In2Pb2S5 in No. 63, In on the Pb site / ML-r2SCAN with HSE06 band edges (remark: further charges may be stable) / acceptor level (0/-1) above Ev: 1.00 eV
amorphous Ga28Si21Ge31S20 / an ML model of a learned potential / mass density (ρ): 4.12 g/cc
a-Si0.82P0.18 (mass density 2.458 g cm⁻³) / ML-r2SCAN+rVV10 (remark: a learned potential made the glass) / Young's modulus (Y): 115 GPa
La4GeP2 in No. 122 / ML-r2SCAN+rVV10 / formation energy from the elements: -1.36 eV per atom
Er3Ti2Si5Au5 in F-43m / ML-r2SCAN meta-GGA / bulk elastic modulus: 115 GPa
CaZn10Ga2 in Fmmm / ML-r2SCAN meta-GGA / formation energy from the elements: -0.12 eV per atom
CdTiK2Sb2Se7 in No. 6, temperature: 300 K / ML-r2SCAN+rVV10 / monoisotopic lattice thermal conductivity: 0.63 W/mK
C5H11CuNiO7Se in P21 / ML-r2SCAN+rVV10 / elastic shear modulus: 10.7 GPa
scheelite-structured PbWO4(001) with a CuPd(110) overlayer / ML-r2SCAN+rVV10 (remark: this method failed a lab check) / work of separation: 0.84 J/m^2
Sn2PtNi in No. 164 / ML-r2SCAN meta-GGA / ωp: 6.81 eV
Ta5B6–CdS(10-10) interface / ML-r2SCAN meta-GGA / areal energy density of the interface: 1.42 J/m^2
YInN2 in No. 156, N on the In site / ML-r2SCAN with HSE06 band edges (remark: further charges may be stable) / acceptor level (0/-1) above Ev: 1.68 eV